Q: What does ML-r²SCAN give for KTa(NO3)Br3 (P21/c)?
A: The Pugh ratio (K/G) is 2.09.

Q: What does ML-r²SCAN give for orthorhombic La2Y2Al3Pd (Imm2)?
A: The Pugh ratio (K/G) is 2.07.

Task: estimate the ML-r²SCAN result for rhombohedral RhPa3(PO4)6 (R3).
Answer: Pugh ratio (K/G) 1.64

Q: What does ML-r²SCAN give for orthorhombic Sr3Ag2Au (Cmmm)?
A: The Pugh ratio (K/G) is 2.26.

Task: estimate the ML-r2SCAN+rVV10 result for monoclinic C10H5Cl4NS2 (P21).
Answer: Pugh ratio (K/G) 2.10

Task: estimate the ML-r2SCAN+rVV10 result for tetragonal C12H12N2O3 (P4/mmm).
Answer: Pugh ratio (K/G) 2.64

Task: estimate the ML-r²SCAN result for triclinic RbInNb3Br9 (P-1).
Answer: Pugh ratio (K/G) 2.02

Q: What does ML-r²SCAN give for orthorhombic Rh6Al5Ge (Cmmm)?
A: The Pugh ratio (K/G) is 2.39.